Estimates, from a fitted model

For each compound: ML-estimated band gap [eV]; ML-estimated Debye temperature Θ_D [K]; ML-estimated incompressibility [GPa]; ML-estimated modulus of elasticity [GPa]
SnTeS, 0.92 175 29 36.2
SrMo2F3O12, 2.91 255 25 34.9
K3La0.98Ce0.02P2O8, 7.58 399 59 75
CuCS0.3I0.04NO0.7 (R3m), 3.83 222 25 26.0
H10RhSO9, 3.25 369 29 36.0
La0.85Ce0.15TeCl, 1.54 230 56 66
Tl2Zn4Ge2Se11, 1.96 209 37 48.9
RbTi2BiO6 (P4mm), 3.29 370 80 126
ZnCl1.8Br0.2, 5.84 181 17 21.7
MnZnCl6, 1.85 224 22 30.2
Sb0.94Rh0.06O2, 2.65 391 90 141
La3SiCl3O, 0.92 253 48 64
Sr4GdIn3O10, 3.86 361 120 127
ErAl2Se2Cl17, 3.61 157 10 13.2
Na4GeSe3, 2.36 231 24 32.7
LuMnCuSe3 (Cmcm), 1.78 208 55 65
Sc0.49Ga0.51N, 3.47 594 170 219
H9InP3Cl3, 4.23 205 11 14.6
Fe3ClI3S, 2.51 156 21 27.9
RbPb1.92Sn0.08I5, 2.38 102 12 17.7
Ba6Gd2Zr4O17, 4.93 445 140 188
Rb3InSb2, 0.87 137 16 19.8
Cs0.94Rb0.06CuBr3, 1.70 128 14 18.4
NaScSe1.88S0.12O6, 5.45 348 42 61
P3Zn2O9, 6.86 483 78 104
La3Mo(ClO2)3, 3.36 322 80 101
SrCoAs2O5.25Sb1.75, 2.11 289 53 70
Cd1.5Mg1.5As2, 0.83 239 54 61
SnS0.1Se1.9, 1.22 182 33 46.5
EuScPSe4 (Ama2), 1.44 209 40 52
YP0.25N0.75 (Fm-3m), 1.31 499 140 236
SrGdAgSe3, 2.14 214 50 66